# Values estimated by a neural network (not simulated directly)

With ML-r²SCAN with HSE06 band edges, we obtain for the O_i defect in CdO6V2 (space group C2/m, No. 12) (remark: further charges may be stable) a (0/+) charge transition level above the VBM of 1.36 eV.
With ML-PBEsol, we obtain for CoNiSi2 (space group P2_1, No. 4) a room-temperature resistivity of 36.1 μΩ·cm.